Estimated by a model fitted to DFT

With ML-predicted HSE06, we obtain for the first-neighbour pair formed by a vacancy on the As sublattice and a single Ta atom replacing Al in zinc-blende AlAs (remark: shallow levels aren't counted) a +3/+2 level below the conduction band minimum of 1.85 eV.

With ML-predicted HSE06, we obtain for a nearest-neighbor pair of a tungsten atom occupying a gallium site and an iron atom occupying a gallium site in wurtzite GaN (space group P63mc) (remark: shallow levels aren't counted) a transition level below conduction band (+2/+1) of 1.36 eV.

With ML-HSE06, we obtain for a single Zn vacancy and the Hf_Zn substitutional defect side by side in wurtzite ZnO (space group P63mc) (remark: shallow levels aren't counted) a +1/0 thermodynamic level below the CBM of 2.13 eV.

Calculations on one Al atom in place of a host Zr atom and a single Ni atom replacing Zr side by side in monoclinic ZrO2 with surrogate HSE06 (remark: shallow levels aren't counted) yield a charge transition level (+1/0) below the conduction band minimum of 4.55 eV.

Calculations on the N_O-Be_i complex in α-Al2O3 with surrogate HSE06 (remark: shallow levels aren't counted) yield a distance of the +3/+2 level below the conduction band of 7.59 eV.

Calculations on Al on the Mo site paired with substitutional Ta on the Mo sublattice in molybdenite (MoS2) (space group P63/mmc) with ML-predicted HSE06 (remark: shallow levels aren't counted) yield a -2/-3 level below the conduction band minimum of 0.5 eV.

With surrogate HSE06, we obtain for As replacing a Si atom paired with Ti substituting for C in 4H-SiC (remark: shallow levels aren't counted) a transition level below conduction band (+1/0) of 0.67 eV.

With ML-HSE06, we obtain for P substituting for Hf immediately neighbouring the H interstitial in m-HfO2 (remark: shallow levels aren't counted) a ε(0/-2) measured down from the conduction band edge of 1.19 eV.

Calculations on a nearest-neighbor pair of a manganese atom at an interstitial site and a vacant zinc site in zinc-blende ZnTe with ML-estimated HSE06 (remark: shallow levels aren't counted) yield a 0/-1 thermodynamic level below the CBM of 1.37 eV.

Calculations on the nearest-neighbour pair of an interstitial N atom and an interstitial Na atom in zinc-blende ZnS (space group F-43m) with ML-estimated HSE06 (remark: shallow levels aren't counted) yield a transition level below conduction band (+2/+1) of 3.03 eV.

Calculations on the Au_Ge-Na_i complex in germanium with estimated HSE06 (remark: shallow levels aren't counted) yield a distance of the 0/-1 level below the conduction band of 0.36 eV.

Calculations on a vacancy of Be next to interstitial Na in wurtzite BeO (space group P63mc) with ML-estimated HSE06 (remark: shallow levels aren't counted) yield a distance of the +1/0 level below the conduction band of 8.61 eV.

With ML-predicted HSE06, we obtain for an Y_Ga substitution next to a Fe_i interstitial in beta-Ga2O3 (space group C2/m) (remark: shallow levels aren't counted) a depth of the +1/0 level below the CBM of 0.54 eV.